Task: estimate the ML-r2SCAN result for Zr3GaN2 (space group Pbam).
Answer: hydrostatic bulk modulus 179 GPa

Q: What does ML-r2SCAN give for Ga3NiLa2 (space group Pmm2)?
A: The hydrostatic bulk modulus is 69 GPa.

Q: What does ML-r²SCAN+rVV10 give for Cu2ThSr2Na7P7 (space group P2_1/m)?
A: The hydrostatic bulk modulus is 45 GPa.

Task: estimate the ML-r2SCAN result for Rh2Ag2SeF12 (space group C2).
Answer: hydrostatic bulk modulus 24 GPa

Task: estimate the ML-r2SCAN result for Ba2AuSi (space group Cmcm).
Answer: hydrostatic bulk modulus 30 GPa

Q: What does ML-r2SCAN give for PtTa3 (space group P4/mmm)?
A: The hydrostatic bulk modulus is 240 GPa.

Task: estimate the ML-r2SCAN result for Pt6BiO8 (space group Fm-3m).
Answer: hydrostatic bulk modulus 188 GPa

Q: What does ML-r2SCAN give for FeGaGe4 (space group P4/mmm)?
A: The hydrostatic bulk modulus is 85 GPa.